{"compound": "NiAl (110)/TiO2 (110) (rutile type)", "method": "ML-r2SCAN+rVV10 with HSE06 band edges", "n-SBH [eV]": 0.35}
{"compound": "TiAl(101) on YAlO3(001) (orthorhombic perovskite structure)", "method": "ML-r2SCAN+rVV10 with HSE06 band edges", "n-SBH [eV]": 2.85}
{"compound": "Ni (111)/β-NaFeO2-type LiGaO2 (100)", "method": "ML-r2SCAN+rVV10 with HSE06 band edges", "n-SBH [eV]": 1.85}
{"compound": "Cd (0001)/Si-ended X1 oxyorthosilicate-type La2SiO5 (010)", "method": "ML-r2SCAN+rVV10 with HSE06 band edges", "n-SBH [eV]": 2.10}
{"compound": "RuAl (110)/wurtzite-type ZnO (10−10)", "method": "ML-r2SCAN+rVV10 with HSE06 band edges", "n-SBH [eV]": -0.01}
{"compound": "Fe (110)/matlockite-type LaOCl (001)", "method": "ML-r2SCAN+rVV10 with HSE06 band edges", "n-SBH [eV]": 1.55}
{"compound": "Pd (111)/zircon-type HfSiO4 (100)", "method": "ML-r2SCAN+rVV10 with HSE06 band edges", "n-SBH [eV]": 3.30}
{"compound": "Pd (001)/shcherbinaite-type V2O5 (001)", "method": "ML-r2SCAN+rVV10 with HSE06 band edges", "n-SBH [eV]": 0.54}
{"compound": "Rh (001)/orthorhombic perovskite-type LaGaO3 (100)", "method": "ML-r2SCAN+rVV10 with HSE06 band edges", "n-SBH [eV]": 2.38}
{"compound": "CuZn (110)/rutile-type SnO2 (110)", "method": "ML-r2SCAN+rVV10 with HSE06 band edges", "n-SBH [eV]": -0.21}
{"compound": "Pt(111) on BaO-ended BaZrO3(001) (cubic perovskite structure)", "method": "ML-r2SCAN+rVV10 with HSE06 band edges", "n-SBH [eV]": 2.58}
{"compound": "Ag (001)/Ca-ended orthorhombic perovskite-type CaTiO3 (010)", "method": "ML-r2SCAN+rVV10 with HSE06 band edges", "n-SBH [eV]": 1.35}
{"compound": "Fe(110) on ZrO2-ended BaZrO3(001) (cubic perovskite structure)", "method": "ML-r2SCAN+rVV10 with HSE06 band edges", "n-SBH [eV]": 1.34}
{"compound": "CuZn (110)/GeO2 (101) (rutile type)", "method": "ML-r2SCAN+rVV10 with HSE06 band edges", "n-SBH [eV]": 0.61}
{"compound": "Nb(110) on YF3(111) (β-YF3 structure)", "method": "ML-r2SCAN+rVV10 with HSE06 band edges", "n-SBH [eV]": 3.39}
{"compound": "Pd (111)/orthorhombic perovskite-type LaGaO3 (100)", "method": "ML-r2SCAN+rVV10 with HSE06 band edges", "n-SBH [eV]": 2.61}
{"compound": "Pt (001)/β-YF3-type YF3 (010)", "method": "ML-r2SCAN+rVV10 with HSE06 band edges", "n-SBH [eV]": 4.78}
{"compound": "CuPd (110)/orthorhombic perovskite-type SrHfO3 (001)", "method": "ML-r2SCAN+rVV10 with HSE06 band edges", "n-SBH [eV]": 2.55}
{"compound": "Cd (0001)/fluorite-type SrF2 (110)", "method": "ML-r2SCAN+rVV10 with HSE06 band edges", "n-SBH [eV]": 3.66}
{"compound": "Pd (001)/Al2O3 (100) (β-gallia type)", "method": "ML-r2SCAN+rVV10 with HSE06 band edges", "n-SBH [eV]": 3.07}
{"compound": "Ag (001)/thortveitite-type Y2Si2O7 (111)", "method": "ML-r2SCAN+rVV10 with HSE06 band edges", "n-SBH [eV]": 2.49}
{"compound": "Sn (100)/C (001) (diamond type)", "method": "ML-r2SCAN+rVV10 with HSE06 band edges", "n-SBH [eV]": 4.43}
{"compound": "Ta(110) on MgF2(101) (rutile structure)", "method": "ML-r2SCAN+rVV10 with HSE06 band edges", "n-SBH [eV]": 2.82}
{"compound": "Pb (111)/orthorhombic perovskite-type YAlO3 (100)", "method": "ML-r2SCAN+rVV10 with HSE06 band edges", "n-SBH [eV]": 3.14}